Estimates, from a fitted model

Columns: ML-estimated bulk modulus [GPa]; ML-estimated Debye temperature [K]; ML-estimated indentation hardness [GPa]; ML-estimated Young's modulus [GPa]
cubic FeZnTe<sub>2</sub> (F-43m): 41 200 1.60 50
Ag<sub>0.85</sub>Li<sub>0.15</sub>Br: 32 139 0.230 21
FeNiSe2: 64 248 2.22 77
Cr2PO4F: 90 486 9.4 130
trigonal Mn<sub>2</sub>ScSb<sub>2</sub> (P-3m1): 49 258 3.00 79
Re3P: 320 360 12.8 370
Y5Ti5O17S0.05: 200 598 11.7 260
CaMg<sub>1.73</sub>Zn<sub>0.27</sub>N<sub>2</sub>: 100 606 7.6 170
PrTl: 51 146 0.80 48
TiGa2: 110 434 3.97 180
Rb<sub>2</sub>HgC<sub>2</sub>O<sub>6</sub>: 34 209 1.95 35
P-1 RbAsBrF3: 12 157 0.66 17
Sc2Ir: 110 236 4.79 80
Ru<sub>2</sub>Tm<sub>2</sub>S<sub>7</sub>: 110 325 6.2 130
AgInAlSbSe<sub>5</sub>: 31 183 1.74 39
TlHfPr: 71 203 2.50 100
FeIn<sub>12</sub>: 47 159 0.98 46
LiNb<sub>0.1</sub>Ta<sub>0.9</sub>O<sub>3</sub>: 140 495 8.6 200
CoGe3: 120 388 5.7 160
SrOs<sub>2</sub>O<sub>6</sub>: 90 305 5.4 100
tetragonal SmTeH<sub>3</sub>SO<sub>7</sub> (P4<sub>3</sub>): 51 306 2.86 58
Nb<sub>0.916</sub>F<sub>1.2</sub>Ta<sub>0.8</sub>: 160 301 7.6 180
Pd<sub>5</sub>Cu<sub>5</sub>Ce<sub>2</sub>: 120 277 4.63 130
Ge3Sn2I8Br12: 10 111 0.71 13
NaCaBa2F7: 59 338 1.66 73
BaRbF<sub>3</sub>: 38 245 0.81 45
Zn2Mo3N: 230 380 7.5 270
As3CrPr: 100 281 4.49 110
Co<sub>2</sub>Ba: 55 169 2.29 43
Na<sub>1.8</sub>Ca<sub>0.2</sub>O<sub>2</sub>: 54 461 2.51 67
WSF<sub>12</sub>: 9 167 1.22 13
In0.539Nb2.5Bi0.5Te4: 67 193 3.01 80